Estimated by a model fitted to DFT

We ran ML-estimated r²SCAN+rVV10 on a film of MAX-phase Ti2AlN(10-10) on bcc V(110) and found that its work of separation W_sep is 2.73 J/m². We ran ML-estimated r²SCAN+rVV10 on a film of hexagonal Ti2AlC(0001) on tetragonal Bi2O2Te(112) (remark: this method failed a lab check: work of separation) and found that its work of separation W_sep is 4.38 J/m². When a film of hexagonal MoN(10-11) on orthorhombic OsP2(010) is calculated with ML-estimated r²SCAN+rVV10 (remark: this method failed a lab check: work of separation), the work of separation W_sep is 2.86 J/m². When a film of rhombohedral ZnSnF6(01-12) on orthorhombic FeSe2(001) is calculated with ML-estimated r²SCAN+rVV10, the work of separation W_sep is 0.81 J/m².